Machine-learning estimates (not simulated directly):

At the ML-r2SCAN+rVV10 with HSE06 band edges level, Rh (001) on a corundum-structured Ga₂O₃ (011̄2) substrate shows an electron Schottky barrier of 1.6 eV.